Properties predicted by machine learning for possibly hypothetical materials (not simulated directly)

LaMo on amorphous ZrO2
functional: ML-DFT (r2SCAN)
remark: a learned potential made the glass; this method failed a lab check
EWF: 3.56 eV

FeTa/amorphous SiO2 gate stack
functional: ML-DFT (r2SCAN)
remark: a learned potential made the glass; this method failed a lab check
EWF: 4.03 eV

largely disordered Mg3Ni/amorphous Al2O3 gate stack, with 4.5 O/nm² at the interface
functional: ML-DFT (r2SCAN)
remark: a learned potential made the glass; this method failed a lab check
EWF: 3.22 eV

Ru3Ga/amorphous ZrO2 gate stack
functional: ML-DFT (r2SCAN)
remark: a learned potential made the glass; this method failed a lab check
EWF: 4.37 eV

crystalline V3MoN4/amorphous ZrO2 gate stack, with 2 O/nm² at the interface
functional: ML-DFT (r2SCAN)
remark: a learned potential made the glass; this method failed a lab check
EWF: 4.37 eV

Pd3Cr/amorphous SiO2 gate stack
functional: ML-DFT (r2SCAN)
remark: a learned potential made the glass; this method failed a lab check
EWF: 4.59 eV

largely disordered Al3Pt/amorphous SiO2 gate stack
functional: ML-DFT (r2SCAN)
remark: a learned potential made the glass; this method failed a lab check
EWF: 3.86 eV

Ti3Zn/amorphous ZrO2 gate stack
functional: ML-DFT (r2SCAN)
remark: a learned potential made the glass; this method failed a lab check
EWF: 3.77 eV

CoSi/amorphous HfO2 gate stack
functional: ML-DFT (r2SCAN)
remark: a learned potential made the glass; this method failed a lab check
EWF: 4.10 eV

Zr3Os on amorphous SiO2
functional: ML-DFT (r2SCAN)
remark: a learned potential made the glass; this method failed a lab check
EWF: 3.55 eV

Tl3Pd/amorphous HfO2 gate stack
functional: ML-DFT (r2SCAN)
remark: a learned potential made the glass; this method failed a lab check
EWF: 3.90 eV

crystalline MoTaN2/amorphous HfSiO4 gate stack
functional: ML-DFT (r2SCAN)
remark: a learned potential made the glass; this method failed a lab check
EWF: 4.95 eV

Ir3W on amorphous Al2O3
functional: ML-DFT (r2SCAN)
remark: a learned potential made the glass; this method failed a lab check
EWF: 4.80 eV

AgNi on amorphous HfO2
functional: ML-DFT (r2SCAN)
remark: a learned potential made the glass; this method failed a lab check
EWF: 4.05 eV

crystalline PdZn/amorphous HfSiO4 gate stack, with 4.5 O/nm² at the interface
functional: ML-DFT (r2SCAN)
remark: a learned potential made the glass; this method failed a lab check
EWF: 5.62 eV

LuTa/amorphous Al2O3 gate stack
functional: ML-DFT (r2SCAN)
remark: a learned potential made the glass; this method failed a lab check
EWF: 3.41 eV